Machine-learning estimates, not calculations

| compound | method | remark | interfacial work of separation [J/m²] |
|---|---|---|---|
| film of Ir3Ge7(110) [Im-3m] on MgB2(10-11) [P6/mmm] | surrogate r2SCAN+rVV10 | - | 2.14 |
| Pm-3n W(111) on P-3m1 MgI2(0001) | surrogate r2SCAN+rVV10 | this method failed a lab check: work of separation | 0.84 |
| film of Au(111) [Fm-3m] on PbF4(001) [I4/mmm] | surrogate r2SCAN+rVV10 | this method failed a lab check: work of separation | 0.81 |
| film of Ag(111) [Fm-3m] on KBrO3(11-20) [R3m] | surrogate r2SCAN+rVV10 | this method failed a lab check: work of separation | 0.63 |